Formula	Symmetry	System	Functional	Remark	Result
NaCa3NbN4	P-1, no. 2	-	ML-r2SCAN	-	bulk modulus 80 GPa
CaAgZn	Pnma, no. 62	-	ML-r2SCAN	-	mean linear thermal expansion at 300 K 19 ppm/K
As3Se4	C2/m	(10-1) surface	ML-r²SCAN+D4	-	surface energy 0.1 J/m2
silver (Ag)	P63/mmc, no. 194	dilute limit of P doping	ML-r2SCAN	-	heat of solution from its element 0.7 eV
Cu3Au(111) on Sb2O3(100) (valentinite structure)	-	-	ML-r²SCAN+rVV10	this method failed a lab check	work of separation 0.5 J/m²
W-Nb-O glass (cation ratio W:Nb = 60:40)	-	-	ML-r²SCAN+rVV10	a learned potential made the glass	density 4.7 g/cm³
Se-Si-Sb-Ga glass (23 at.% Si, 12 at.% Sb and 8 at.% Ga, balance Se)	-	-	ML-r²SCAN+D3	a learned potential made the glass	formation energy -0.4 eV/atom
PdGe/InGaP2(001) Schottky contact	-	-	ML-r2SCAN	-	interface energy 0.8 J/m²
YSc2SbTe3	P21/m	-	ML-r²SCAN+rVV10	-	energy of formation -1.4 eV/atom
InxAl1−xAs (x = 0.9375)–InP heterointerface, pseudomorphic on GaP0.0625Sb0.9375(001)	-	-	ML-HSE06 with spin–orbit coupling	this method failed a lab check	electron barrier from the first layer into the second 0.4 eV
Sr2ZnPtO6	C2/m	(001) surface	ML-r2SCAN	-	work function 4.5 eV
single-layer PtTe2/Ni(111) interface	-	-	ML-r²SCAN+rVV10 with HSE06 band edges	this method failed a lab check	electron barrier 1.0 eV
Sr2NiTeO6	Fm-3m, no. 225	-	ML-r²SCAN+U	-	shear modulus 77 GPa
Y6CGe2S3	C2/m	-	ML-r²SCAN+rVV10	-	predicted band gap 0.0 eV
single-layer arsenene/Co(10-10) interface	-	-	ML-r²SCAN+rVV10	-	unrelaxed work of separation 2.0 J/m²
Ta2Co/diamond(110) Schottky contact	-	-	ML-r2SCAN	-	interface energy 3.5 J/m²
β-Ga2O3–β-(AlxGa1−x)2O3 (x = 0.125) heterointerface, pseudomorphic on β-AlIn0.5Ga0.5O3(010)	-	-	an ML model of a dielectric-dependent hybrid with spin–orbit coupling	this method failed a lab check	hole barrier from the first layer into the second 0.0 eV
Ru3Sb on amorphous SiO2	-	-	ML-r2SCAN	a learned potential made the glass	unrelaxed work of separation 0.1 J/m²
Al3Sc(111)–YF3(111) interface	-	-	ML-r²SCAN+rVV10 with HSE06 band edges	-	electron barrier 3.4 eV
nickel ferrite (NiFe2O4)	Imma, no. 74	-	ML-HSE06, on the structure from r²SCAN+U	-	electronic permittivity in HSE06 5.3
TaN(10-10) [P-6m2]/Li2ZrF6(10-10) interface	-	-	ML-r²SCAN+rVV10	this method failed a lab check	work of separation 0.4 J/m²
YMnN2 (10-12) surface	P63/mmc, no. 194	-	ML-r2SCAN	-	work function 3.4 eV
Li8P2Se	Immm, no. 71	P interstitial (P_i)	ML-HSE06	further charges may be stable	transition level above valence band (+1/0) 0.7 eV
H2CrVO4	C2/m	at 300 K	ML-r²SCAN+U	-	isotopically pure lattice thermal conductivity 48 W/(m K)